Surrogate-model predictions

* InGaZnO4 (space group P2/m), La atom occupying a Ga site next to substitutional Zr on the Zn sublattice, an ordered alloy: surrogate HSE06 charge-neutral pair binding energy 0.18 eV
* zinc-blende GaSb, diffusing Si interstitials in charge state +2: ML-estimated HSE06 migration enthalpy 0.99 eV